melt-quenched amorphous HfO2-ZrO2-Y2O3 (molar ratio 67.7:29.7:2.6) / ML-r2SCAN+rVV10 (remark: a learned potential made the glass) / dens.: 8.15 g/cm³
melt-quenched amorphous SnO2-PbO-ZnO (molar ratio 51:30:19) / ML-r2SCAN+rVV10 (remark: a learned potential made the glass) / dens.: 6.97 g/cm³
amorphous In53Al39Hf8 oxide / ML-r2SCAN+rVV10 (remark: a learned potential made the glass) / dens.: 5.89 g/cm³
melt-quenched amorphous Si0.49Y0.43Ca0.08O0.72N0.66 / ML-r2SCAN+rVV10 (remark: a learned potential made the glass) / dens.: 4.01 g/cm³
melt-quenched amorphous Al2O3-HfO2-SiO2 (molar ratio 53.8:26.2:20) / ML-r2SCAN+rVV10 (remark: a learned potential made the glass) / dens.: 4.39 g/cm³
melt-quenched amorphous Si72B24Ta4 / ML-r2SCAN (remark: a learned potential made the glass) / dens.: 4.44 g/cm³
melt-quenched amorphous Se41Te38As21 / ML-r2SCAN+rVV10 (remark: a learned potential made the glass) / dens.: 4.99 g/cm³
melt-quenched amorphous Ge55Se23Sb22 / ML-r2SCAN+rVV10 (remark: a learned potential made the glass) / dens.: 5.30 g/cm³
melt-quenched amorphous SiO2-PbO (molar ratio 58:42) / ML-r2SCAN+rVV10 (remark: a learned potential made the glass) / dens.: 5.16 g/cm³
melt-quenched amorphous Y2O3-SiO2-In2O3 (molar ratio 31.5:46.2:22.3) / ML-r2SCAN+rVV10 (remark: a learned potential made the glass) / dens.: 4.91 g/cm³
amorphous Ti66Nb11Zr12Ta11 oxide / ML-r2SCAN+rVV10 (remark: a learned potential made the glass) / dens.: 4.77 g/cm³
melt-quenched amorphous TiO2-HfO2 (33 mol% HfO2, balance TiO2) / ML-r2SCAN+rVV10 (remark: a learned potential made the glass) / dens.: 5.89 g/cm³
melt-quenched amorphous Nb38Hf29Te25As8 / ML-r2SCAN+rVV10 (remark: a learned potential made the glass) / dens.: 9.48 g/cm³
melt-quenched amorphous SiO2-La2O3-MgO (molar ratio 47.3:18.3:34.3) / ML-r2SCAN+rVV10 (remark: a learned potential made the glass) / dens.: 4.16 g/cm³
melt-quenched amorphous S60Sn40 / ML-r2SCAN+rVV10 (remark: a learned potential made the glass) / dens.: 4.22 g/cm³
melt-quenched amorphous P2O5-Na2O (molar ratio 62:38) / ML-r2SCAN+rVV10 (remark: a learned potential made the glass) / dens.: 2.61 g/cm³
melt-quenched amorphous S54Te32K14 / ML-r2SCAN+rVV10 (remark: a learned potential made the glass) / dens.: 3.81 g/cm³
amorphous Si60Ca29Ti11 oxide / ML-r2SCAN+rVV10 (remark: a learned potential made the glass) / dens.: 2.73 g/cm³
melt-quenched amorphous SiO2-Lu2O3-Li2O (molar ratio 80.2:10.8:9) / ML-r2SCAN+rVV10 (remark: a learned potential made the glass) / dens.: 3.52 g/cm³
amorphous Zr48Bi28Co13Hf11 oxide / ML-r2SCAN+rVV10 (remark: a learned potential made the glass) / dens.: 6.95 g/cm³
melt-quenched amorphous Ag64Se31As5 / ML-r2SCAN+rVV10 (remark: a learned potential made the glass) / dens.: 7.79 g/cm³
melt-quenched amorphous Ta2O5-ZrO2-La2O3 (molar ratio 52:40:8) / ML-r2SCAN+rVV10 (remark: a learned potential made the glass) / dens.: 7.13 g/cm³
melt-quenched amorphous Hf0.93P0.07O1.06N0.65 / ML-r2SCAN+rVV10 (remark: a learned potential made the glass) / dens.: 9.50 g/cm³
amorphous Ge23Sn17In11Se49 / ML-r2SCAN+rVV10 (remark: a learned potential made the glass) / dens.: 5.33 g/cm³
a-SnO$_2$-ZnO-In$_2$O$_3$ (24.5 mol% ZnO and 6.4 mol% In$_2$O$_3$, balance SnO$_2$) / ML-r2SCAN+rVV10 (remark: a learned potential made the glass) / dens.: 6.48 g/cm³
melt-quenched amorphous Al2O3-TiO2-HfO2 (molar ratio 25.8:44:30.2) / ML-r2SCAN+rVV10 (remark: a learned potential made the glass) / dens.: 5.25 g/cm³
a-Ni43Ti30Zr27 / ML-r2SCAN (remark: a learned potential made the glass) / dens.: 6.82 g/cm³
a-Co63B19Si18 / ML-r2SCAN (remark: a learned potential made the glass) / dens.: 7.47 g/cm³
amorphous Mo65Zn35 oxide / ML-r2SCAN+rVV10 (remark: a learned potential made the glass) / dens.: 5.10 g/cm³
melt-quenched amorphous SiO2-B2O3-Al2O3 (molar ratio 78:14:7.9) / ML-r2SCAN+rVV10 (remark: a learned potential made the glass) / dens.: 2.17 g/cm³
amorphous Si52Ni28Sr20 oxynitride with 39% N / ML-r2SCAN+rVV10 (remark: a learned potential made the glass) / dens.: 3.66 g/cm³
a-Fe81B12Co7 / ML-r2SCAN (remark: a learned potential made the glass) / dens.: 7.55 g/cm³